Neither calculated nor measured, every value below is a machine-learned model's estimate of what the named method would find. Some random noise has been added.

With ML-estimated HSE06, the vacancy-dopant cluster binding energy (amount by which the neutral cluster lies below all its isolated neutral parts) for the MgAs3V cluster in silicon is 7.6 eV.
The ML-estimated HSE06 number for the pair dissociation energy (energy needed to split the neutral pair into isolated neutral defects) of germanium containing substitutional Ni and one Cl atom in an interstitial position as nearest neighbours is 0.6 eV.
Applied to one Ru atom in an interstitial position with one S atom in an interstitial position as its nearest neighbour in Ge (remark: all defects neutral), ML-estimated HSE06 gives the pair binding energy as 1.24 eV.
Our ML-estimated HSE06 estimate of the binding energy (separated minus paired, all defects neutral) for an extra N atom between lattice sites with a single N interstitial as its nearest neighbour in Ge is 1.80 eV.
With the ML-estimated HSE06 functional, the binding energy (energy released when two neutral defects form a neutral pair) for a pair of adjacent defects in germanium comprising Ru at an interstitial site and substitutional In on the Ge site works out to 1.4 eV.
Entry for one S atom in place of a host Si atom and an interstitial Cu atom side by side in SiGe: ML-estimated HSE06 neutral-pair binding energy (positive when the pair is more stable than its separate neutral parts) = 0.95 eV.
Based on ML-estimated HSE06, the defect-defect binding energy for the nearest-neighbour pair of C substituting for Ge and one Nb atom in place of a host Si atom in SiGe, ordered as zinc blende (the real alloy is random) (remark: all defects neutral) is estimated at 1.29 eV.
This section concerns the 1NN complex of a single Ag atom replacing Si with a single Ge vacancy in SiGe (F-43m), whose complex binding energy (sum of the two neutral formation energies minus that of the neutral pair) in ML-estimated HSE06 is 1.8 eV.
In the case of a single In3PV defect in Ge (Fd-3m) (remark: all defects neutral), the total vacancy-dopant binding energy from ML-estimated HSE06 is 4.17 eV.
For Ge (Fd-3m) with the S interstitial sitting right next to a single F interstitial, the association energy (energy released on pairing, with all species neutral) at the ML-estimated HSE06 level of theory is 0.74 eV.
The ML-estimated HSE06 result for the total binding energy (fully separated minus clustered, neutral charge states throughout) of the InS2V complex in germanium is 5.28 eV.
System: SiGe containing substitutional Li on the Si site and an extra Mn atom between lattice sites as nearest neighbours (remark: all defects neutral); functional: ML-estimated HSE06; pairwise binding energy: about 2.23 eV.
Result for H at an interstitial site held at the dopant-decorated vacancy Bi2V in Ge, ML-estimated HSE06 level, neutral-interstitial binding energy: 2.4 eV.
At the ML-estimated HSE06 level, the pair binding strength (energy by which the neutral pair lies below its separate neutral constituents) for a defect pair in germanium with interstitial C next to Mo on a host lattice site is 3.0 eV.
For a system consisting of a monovacancy with one Be and one Bi substituted in its first shell in Si (remark: all defects neutral), the ML-estimated HSE06 overall binding energy is 3.47 eV.
At the ML-estimated HSE06 level, the sequential binding energy (energy with which the preformed neutral cluster holds one further neutral interstitial) for the defect in Si (Fd-3m) made by adding Na at an interstitial site to the P2V cluster is 2.5 eV.
We report the ML-estimated HSE06 pairwise binding energy for a single Pd interstitial and C on the Si sublattice in adjacent positions in the silicon lattice (remark: all defects neutral) as 0.70 eV.
